ML estimates for materials that may not exist (not simulated directly).

Within ML-r²SCAN, La4GeN3(0 0 1) surface (space group P21/m, no. 11) is found to have an E_surf of 0.7 J/m².

Within ML-r²SCAN, Ti6TaZn5(0 0 1) surface (space group Immm, no. 71) is found to have an E_surf of 1.9 J/m².

Within ML-r²SCAN, the (120) surface of Mg2Be9B6Sb3 (space group Pmn21) is found to have an E_surf of 1.0 J/m².

Within ML-r²SCAN, the (041) surface of Th2NiH2 (space group Cmcm) is found to have an E_surf of 1.2 J/m².